At the ML-r2SCAN meta-GGA level, Sn4Au4ZrHf2 [P21, monoclinic] shows an electronic contribution to the dielectric constant of 20.5.
At the ML-HSE06 hybrid DFT level, Si3GeO7 [P21/m, monoclinic] shows an electronic contribution to the dielectric constant of 2.67.